These calculated values have been blurred a little, so none is exact

formula	space group	case	theory	remark	result
ferroelectric orthorhombic HfO2	-	Ti on the Hf site neighboring N on the O site (TiHf–NO)	approximate HSE06	some electrons of N_O–Ti_Hf(-6) may be the host's own; N_O–Ti_Hf(-6) may not be converged	transition level above valence band (-5/-6) 5.99 eV
4H-SiC	P63mc	Si antisite on the C site neighboring B on the C site (SiC–BC)	approximate HSE06	at or just beyond a band edge in HSE06	transition level above valence band (+2/+1) -0.22 eV